Estimates for ideal, clean interfaces

rhombohedral Ti8C5(01-12)/tetragonal Cu2HgSiTe4(001) stack; ML-r2SCAN+rVV10 (remark: this method failed a lab check: work of separation); interface separation energy 2.01 J/m²
monoclinic LaTaO4(001)/trigonal SrMg2Bi2(10-11) stack; ML-r2SCAN+rVV10; interface separation energy 0.99 J/m²
tetragonal InPS4(100)/olivine-type BeAl2O4(100) stack; ML-r2SCAN+rVV10; interface separation energy 0.56 J/m²
orthorhombic AlO2H(100)/cubic CsBr(100) stack; ML-r2SCAN+rVV10; interface separation energy 0.37 J/m²
α-BiNbO4(010)/cubic CaF2(111) stack; ML-r2SCAN+rVV10; interface separation energy 0.2 J/m²
fcc Rh(100)/cubic NaBr(100) stack; ML-r2SCAN+rVV10 (remark: this method failed a lab check: work of separation); interface separation energy 0.65 J/m²
orthorhombic RuB2(110)/orthorhombic HfSi(110) stack; ML-r2SCAN+rVV10; interface separation energy 3.4 J/m²
Mo(110) on top of rutile-type TiO2(101); ML-r2SCAN+rVV10 (remark: this method failed a lab check: a work of adhesion's change between two substrates); work of interfacial separation per unit area 2.5 J/m²
tetragonal FePd(101)/cubic MgPd(111) stack; ML-r2SCAN+rVV10; interface separation energy 2.87 J/m²
cubic CoSi2(110)/tetragonal BiOI(001) stack; ML-r2SCAN+rVV10 (remark: this method failed a lab check: work of separation); interface separation energy 0.34 J/m²
P-6m2 LiPd(10-11) on Pm-3m FeCo(110); ML-r2SCAN+rVV10; interface separation energy 2.79 J/m²
Cmcm CaTi2O4(021) on P42/mnm Ti2N(210); ML-r2SCAN+rVV10; interface separation energy 3.77 J/m²
cubic YZn(111)/rock-salt InTe(100) stack; ML-r2SCAN+rVV10; interface separation energy 2.17 J/m²
CaCu5-type YCo5(0001)/trigonal TiTe2(0001) stack; ML-r2SCAN+rVV10; interface separation energy 1.7 J/m²
orthorhombic Ag3Sn(100)/orthorhombic BiTi8O7(010) stack; ML-r2SCAN+rVV10; interface separation energy 1.46 J/m²
Fm-3m Rh(110) on P21/m PbTi3O7(100); ML-r2SCAN+rVV10 (remark: this method failed a lab check: work of separation); interface separation energy 1.37 J/m²